In$_{0.9375}$Al$_{0.0625}$As$_{0.875}$Sb$_{0.125}$/InAs$_{1-x}$P$_{x}$ (x = 0.625) interface, (001) orientation, at the in-plane lattice constant of GaSb | ML-HSE06 + spin-orbit coupling (remark: this method failed a lab check) | E$_{v}$(In$_{0.9375}$Al$_{0.0625}$As$_{0.875}$Sb$_{0.125}$) - E$_{v}$(InAs$_{0.375}$P$_{0.625}$): 0.2 eV
Al$_{0.0625}$Ga$_{0.9375}$As$_{0.4375}$Sb$_{0.5625}$/In$_{x}$Al$_{1-x}$Sb (x = 0.125) interface, (001) orientation, at the in-plane lattice constant of GaSb | ML-HSE06 + spin-orbit coupling (remark: this method failed a lab check) | E$_{v}$(Al$_{0.0625}$Ga$_{0.9375}$As$_{0.4375}$Sb$_{0.5625}$) - E$_{v}$(In$_{0.125}$Al$_{0.875}$Sb): 0.2 eV
In$_{x}$Ga$_{1-x}$Sb (x = 0.1875)/Hg$_{0.125}$Mg$_{0.875}$S$_{0.5625}$Se$_{0.4375}$ interface, (001) orientation, at the in-plane lattice constant of GaAs | ML-HSE06 + spin-orbit coupling (remark: this method failed a lab check) | E$_{v}$(In$_{0.1875}$Ga$_{0.8125}$Sb) - E$_{v}$(Hg$_{0.125}$Mg$_{0.875}$S$_{0.5625}$Se$_{0.4375}$): 2.5 eV
Zn$_{0.0625}$Mg$_{0.9375}$S$_{0.4375}$Te$_{0.5625}$/Cd$_{0.125}$Mg$_{0.875}$S$_{0.4375}$Te$_{0.5625}$ interface, (001) orientation, at the in-plane lattice constant of GaSb | ML-HSE06 + spin-orbit coupling (remark: this method failed a lab check) | E$_{v}$(Zn$_{0.0625}$Mg$_{0.9375}$S$_{0.4375}$Te$_{0.5625}$) - E$_{v}$(Cd$_{0.125}$Mg$_{0.875}$S$_{0.4375}$Te$_{0.5625}$): 0.0 eV
InAs/In$_{0.625}$Al$_{0.25}$Ga$_{0.125}$As interface, (001) orientation, at the in-plane lattice constant of In$_{0.25}$Al$_{0.75}$As | ML-HSE06 + spin-orbit coupling (remark: this method failed a lab check) | E$_{v}$(InAs) - E$_{v}$(In$_{0.625}$Al$_{0.25}$Ga$_{0.125}$As): 0.3 eV
Si$_{1-x}$Ge$_{x}$ (x = 0.75)/Si$_{1-x}$Ge$_{x}$ (x = 0.03125) interface, (001) orientation, at the in-plane lattice constant of Si$_{0.375}$Ge$_{0.625}$ | ML-HSE06 + spin-orbit coupling (remark: this method failed a lab check) | E$_{v}$(Si$_{0.25}$Ge$_{0.75}$) - E$_{v}$(Si$_{0.96875}$Ge$_{0.03125}$): 0.4 eV
CdSe/In$_{0.5}$Al$_{0.5}$As$_{0.6875}$Sb$_{0.3125}$ interface, (001) orientation, at the in-plane lattice constant of GaSb | ML-HSE06 + spin-orbit coupling (remark: this method failed a lab check) | E$_{v}$(CdSe) - E$_{v}$(In$_{0.5}$Al$_{0.5}$As$_{0.6875}$Sb$_{0.3125}$): -0.9 eV
In$_{x}$Ga$_{1-x}$P (x = 0.75)/Zn$_{0.375}$Cd$_{0.25}$Mg$_{0.375}$S$_{0.125}$Se$_{0.875}$ interface, (110) orientation, at the in-plane lattice constant of InP | ML-HSE06 + spin-orbit coupling (remark: this method failed a lab check) | E$_{v}$(In$_{0.75}$Ga$_{0.25}$P) - E$_{v}$(Zn$_{0.375}$Cd$_{0.25}$Mg$_{0.375}$S$_{0.125}$Se$_{0.875}$): 0.8 eV
CdS$_{1-x}$Te$_{x}$ (x = 0.6875)/In$_{0.625}$Al$_{0.375}$As$_{0.875}$P$_{0.125}$ interface, (110) orientation, at the in-plane lattice constant of GaSb | ML-HSE06 + spin-orbit coupling (remark: this method failed a lab check) | E$_{v}$(CdS$_{0.3125}$Te$_{0.6875}$) - E$_{v}$(In$_{0.625}$Al$_{0.375}$As$_{0.875}$P$_{0.125}$): -0.1 eV
Zn$_{x}$Cd$_{1-x}$Se (x = 0.6875)/Zn$_{0.8125}$Cd$_{0.1875}$S$_{0.25}$Se$_{0.75}$ interface, (110) orientation, at the in-plane lattice constant of InP | ML-HSE06 + spin-orbit coupling (remark: this method failed a lab check) | E$_{v}$(Zn$_{0.6875}$Cd$_{0.3125}$Se) - E$_{v}$(Zn$_{0.8125}$Cd$_{0.1875}$S$_{0.25}$Se$_{0.75}$): 0.0 eV
In$_{x}$Ga$_{1-x}$Sb (x = 0.3125)/In$_{x}$Ga$_{1-x}$As (x = 0.5625) interface, (001) orientation, at the in-plane lattice constant of InP | ML-HSE06 + spin-orbit coupling (remark: this method failed a lab check) | E$_{v}$(In$_{0.3125}$Ga$_{0.6875}$Sb) - E$_{v}$(In$_{0.5625}$Ga$_{0.4375}$As): 1.0 eV
Al0.375Ga0.625As/Al0.5Ga0.5As on InP(001) | ML-HSE06 + spin-orbit coupling (remark: this method failed a lab check) | E$_{v}$(Al$_{0.375}$Ga$_{0.625}$As) - E$_{v}$(Al$_{0.5}$Ga$_{0.5}$As): 0.1 eV
In$_{0.4375}$Ga$_{0.5625}$As$_{0.125}$P$_{0.875}$/GaAs$_{1-x}$P$_{x}$ (x = 0.25) interface, (110) orientation, at the in-plane lattice constant of Ge | ML-HSE06 + spin-orbit coupling (remark: this method failed a lab check) | E$_{v}$(In$_{0.4375}$Ga$_{0.5625}$As$_{0.125}$P$_{0.875}$) - E$_{v}$(GaAs$_{0.75}$P$_{0.25}$): -0.3 eV
Al0.5Ga0.5As/Al0.1875Ga0.8125Sb on CdS0.6875Te0.3125(001) | ML-HSE06 + spin-orbit coupling (remark: this method failed a lab check) | E$_{v}$(Al$_{0.5}$Ga$_{0.5}$As) - E$_{v}$(Al$_{0.1875}$Ga$_{0.8125}$Sb): -0.6 eV
GaAs0.1875Sb0.8125/Al0.3125Ga0.6875As0.8125P0.1875 on InP(110) | ML-HSE06 + spin-orbit coupling (remark: this method failed a lab check) | E$_{v}$(GaAs$_{0.1875}$Sb$_{0.8125}$) - E$_{v}$(Al$_{0.3125}$Ga$_{0.6875}$As$_{0.8125}$P$_{0.1875}$): 0.8 eV
Ge0.875Sn0.125/Si0.5Ge0.5 on Si(001) | ML-HSE06 + spin-orbit coupling (remark: this method failed a lab check) | E$_{v}$(Ge$_{0.875}$Sn$_{0.125}$) - E$_{v}$(Si$_{0.5}$Ge$_{0.5}$): 0.8 eV
In0.25Ga0.75As/In0.125Al0.0625Ga0.8125As on In0.375Al0.625As(001) | ML-HSE06 + spin-orbit coupling (remark: this method failed a lab check) | E$_{v}$(In$_{0.25}$Ga$_{0.75}$As) - E$_{v}$(In$_{0.125}$Al$_{0.0625}$Ga$_{0.8125}$As): 0.0 eV
Si$_{1-x}$Ge$_{x}$ (x = 0.90625)/AlAs$_{0.125}$N$_{0.625}$Sb$_{0.25}$ interface, (001) orientation, at the in-plane lattice constant of GaAs$_{0.875}$P$_{0.125}$ | ML-HSE06 + spin-orbit coupling (remark: this method failed a lab check) | E$_{v}$(Si$_{0.09375}$Ge$_{0.90625}$) - E$_{v}$(AlAs$_{0.125}$N$_{0.625}$Sb$_{0.25}$): 0.9 eV
In0.75Ga0.25As0.75P0.25/In0.8125Al0.1875As0.875P0.125 on In0.8125Al0.1875As(001) | ML-HSE06 + spin-orbit coupling (remark: this method failed a lab check) | E$_{v}$(In$_{0.75}$Ga$_{0.25}$As$_{0.75}$P$_{0.25}$) - E$_{v}$(In$_{0.8125}$Al$_{0.1875}$As$_{0.875}$P$_{0.125}$): 0.1 eV
In0.375Ga0.625As0.6875Sb0.3125/AlSb on AlSb(001) | ML-HSE06 + spin-orbit coupling (remark: this method failed a lab check) | E$_{v}$(In$_{0.375}$Ga$_{0.625}$As$_{0.6875}$Sb$_{0.3125}$) - E$_{v}$(AlSb): 0.3 eV
Zn$_{0.4375}$Cd$_{0.375}$Mg$_{0.1875}$S$_{0.1875}$Te$_{0.8125}$/InAs interface, (001) orientation, at the in-plane lattice constant of InAs | ML-HSE06 + spin-orbit coupling (remark: this method failed a lab check) | E$_{v}$(Zn$_{0.4375}$Cd$_{0.375}$Mg$_{0.1875}$S$_{0.1875}$Te$_{0.8125}$) - E$_{v}$(InAs): -0.2 eV
GaAs$_{1-x}$Sb$_{x}$ (x = 0.875)/Al$_{x}$Ga$_{1-x}$As (x = 0.0625) interface, (110) orientation, at the in-plane lattice constant of GaAs | ML-HSE06 + spin-orbit coupling (remark: this method failed a lab check) | E$_{v}$(GaAs$_{0.125}$Sb$_{0.875}$) - E$_{v}$(Al$_{0.0625}$Ga$_{0.9375}$As): 1.1 eV
InAs/In0.125Al0.4375Ga0.4375Sb on InP(001) | ML-HSE06 + spin-orbit coupling (remark: this method failed a lab check) | E$_{v}$(InAs) - E$_{v}$(In$_{0.125}$Al$_{0.4375}$Ga$_{0.4375}$Sb): -0.6 eV
GaSb/Al$_{0.625}$Ga$_{0.375}$As$_{0.0625}$Sb$_{0.9375}$ interface, (001) orientation, at the in-plane lattice constant of InAs | ML-HSE06 + spin-orbit coupling (remark: this method failed a lab check) | E$_{v}$(GaSb) - E$_{v}$(Al$_{0.625}$Ga$_{0.375}$As$_{0.0625}$Sb$_{0.9375}$): 0.3 eV
In$_{x}$Ga$_{1-x}$As (x = 0.1875)/Al$_{0.1875}$Ga$_{0.8125}$As$_{0.875}$P$_{0.125}$ interface, (001) orientation, at the in-plane lattice constant of GaAs | ML-HSE06 + spin-orbit coupling (remark: this method failed a lab check) | E$_{v}$(In$_{0.1875}$Ga$_{0.8125}$As) - E$_{v}$(Al$_{0.1875}$Ga$_{0.8125}$As$_{0.875}$P$_{0.125}$): 0.2 eV
Ge$_{1-x}$Sn$_{x}$ (x = 0.09375)/Si$_{1-x}$Ge$_{x}$ (x = 0.75) interface, (001) orientation, at the in-plane lattice constant of Si | ML-HSE06 + spin-orbit coupling (remark: this method failed a lab check) | E$_{v}$(Ge$_{0.90625}$Sn$_{0.09375}$) - E$_{v}$(Si$_{0.25}$Ge$_{0.75}$): 0.5 eV
In0.75Al0.25P/InAs on Ge(110) | ML-HSE06 + spin-orbit coupling (remark: this method failed a lab check) | E$_{v}$(In$_{0.75}$Al$_{0.25}$P) - E$_{v}$(InAs): -0.9 eV
In$_{x}$Ga$_{1-x}$Sb (x = 0.3125)/Zn$_{x}$Mg$_{1-x}$Te (x = 0.75) interface, (001) orientation, at the in-plane lattice constant of In$_{0.875}$Al$_{0.125}$As | ML-HSE06 + spin-orbit coupling (remark: this method failed a lab check) | E$_{v}$(In$_{0.3125}$Ga$_{0.6875}$Sb) - E$_{v}$(Zn$_{0.75}$Mg$_{0.25}$Te): 1.0 eV
ZnS$_{1-x}$Se$_{x}$ (x = 0.125)/In$_{0.0625}$Ga$_{0.9375}$As$_{0.875}$P$_{0.125}$ interface, (110) orientation, at the in-plane lattice constant of In$_{0.4375}$Al$_{0.5625}$As$_{0.75}$P$_{0.25}$ | ML-HSE06 + spin-orbit coupling (remark: this method failed a lab check) | E$_{v}$(ZnS$_{0.875}$Se$_{0.125}$) - E$_{v}$(In$_{0.0625}$Ga$_{0.9375}$As$_{0.875}$P$_{0.125}$): -1.2 eV
GaAs/AlAs$_{1-x}$P$_{x}$ (x = 0.625) interface, (001) orientation, at the in-plane lattice constant of InP | ML-HSE06 + spin-orbit coupling (remark: this method failed a lab check) | E$_{v}$(GaAs) - E$_{v}$(AlAs$_{0.375}$P$_{0.625}$): 0.7 eV
GaAs$_{1-x}$P$_{x}$ (x = 0.0625)/Al$_{0.875}$Ga$_{0.125}$P$_{0.625}$Sb$_{0.375}$ interface, (001) orientation, at the in-plane lattice constant of GaAs | ML-HSE06 + spin-orbit coupling (remark: this method failed a lab check) | E$_{v}$(GaAs$_{0.9375}$P$_{0.0625}$) - E$_{v}$(Al$_{0.875}$Ga$_{0.125}$P$_{0.625}$Sb$_{0.375}$): 0.0 eV
Zn$_{0.4375}$Mg$_{0.5625}$Se$_{0.3125}$Te$_{0.6875}$/In$_{x}$Al$_{1-x}$As (x = 0.875) interface, (001) orientation, at the in-plane lattice constant of Zn$_{0.75}$Cd$_{0.25}$Te | ML-HSE06 + spin-orbit coupling (remark: this method failed a lab check) | E$_{v}$(Zn$_{0.4375}$Mg$_{0.5625}$Se$_{0.3125}$Te$_{0.6875}$) - E$_{v}$(In$_{0.875}$Al$_{0.125}$As): -0.6 eV